Estimates, from a fitted model

# ML-estimated direct gap [electron volts]; ML-estimated band gap [eV]; ML-estimated high-frequency dielectric constant; ML-estimated characteristic Debye temperature [K]
Al1.02In1.86La0.1Ga1.02P4, 2.29 2.15 9 363
Si4P4Os, 1.88 1.78 13 541
BBa2NbO6, 4.07 3.53 4.0 357
BaErCuSe3, 2.17 1.99 6.4 222
SiPdSe3, 1.84 1.58 8 182
Bi1.3Fe0.7O3, 2.28 2.13 5.8 266
Na2AgH4, 3.55 3.09 3.5 297
BaTiN2, 1.85 1.64 7.0 381
ordered BTe0.5Se0.5, 2.88 2.26 7.4 274
Li2TaTl3S8, 2.01 1.74 6.1 174
Ga4TeCdAs4, 1.19 1.11 11 275
CaTi4Ag3S12, 0.76 0.59 12 295
RbEuGe, 0.71 0.62 11 152
B0.68C0.32, 2.52 1.81 7.5 1399
MgMn2As2H2O10, 3.01 2.40 3.4 461
Ge0.54Sn0.46S, 1.46 1.37 11 242
KSe [Cmcm], 2.28 1.72 3.4 188
Cr2W4O11, 1.08 0.94 7.0 490
Cs2AgBiBr3.1I2.9, 2.23 2.06 5.2 125
Ce3AgGeS7, 2.18 2.26 6.0 277
Sr0.72Ca8.28B2C4Cl8, 2.81 2.36 4.1 340
BaNdCuSe3 [Pnma], 2.03 1.91 6.6 220
ZnFe0.39Ga1.61O4, 3.66 3.00 3.8 551
CoH7C5SeIN2, 2.48 2.26 3.6 224